# Neural-network predictions (not simulated directly)

Q: What does ML-DFT (r2SCAN) give for Pd13 Zn3(001) surface (I4/mmm, no. 139)?
A: The surface energy γ is 1.6 J m-2.

Task: estimate the ML-DFT (r2SCAN) result for amorphous SrTeSe (atomic ratio Sr:Te:Se = 30:32:38) (remark: a learned potential made the glass).
Answer: εs 20

Task: estimate the ML-HSE06 with spin–orbit coupling result for the interface of InAs1−xPx (x = 0.8125) with AlSb, strained to InP (001) (remark: this method failed a lab check).
Answer: hole barrier from InAs0.1875P0.8125 into AlSb -0.8 eV

Q: What does an ML model of a learned potential give for amorphous Ga19Si9Se64S8?
A: The mass density (ρ) is 3.9 g/cm^3.

Q: What does ML-r2SCAN+rVV10 give for Pt1 Se1 (P4_2/mmc, no. 131)?
A: The K0 is 122 GPa.

Q: What does ML-hybrid DFT (HSE06) give for O8 Pu1 Sr6 (Fm-3m, no. 225)?
A: The static dielectric constant is 13.

Q: What does ML-hybrid DFT (HSE06) give for Lu1 Nb1 O6 Sr2 (C2/m, no. 12)?
A: The clamped-ion dielectric permittivity ε(∞) is 4.1.

Q: What does ML-hybrid DFT (HSE06) give for Cu1 Ga1 Li4 Se4 (C2/m, no. 12)?
A: The static dielectric constant is 10.

Task: estimate the ML-r2SCAN+U result for Al1 F6 Li1 V1 (P-31c, no. 163).
Answer: effective mass of electrons 0.6 m0

Q: What does an ML model of the study of a defect (r2SCAN, against HSE06's band edges) give for hydrogen at an interstitial site (H_i) in Mo1 O33 Ta12 (C2, no. 5) (remark: further charges may be stable)?
A: The energy of formation of the defect with the Fermi energy at the gap centre, in the growth limit that favours it is -0.4 eV.

Q: What does ML-DFT (r2SCAN) give for P1 Ru1 S1 (P2_1/c, no. 14) (at a temperature of 300 K)?
A: The lattice contribution to thermal conductivity in the isotopically pure limit is 41 W/(m·K).

Q: What does ML-r2SCAN with HSE06 band edges give for WSi2 on 6H-SiC(0001) (remark: this method failed a lab check)?
A: The electron Schottky barrier is 1.5 eV.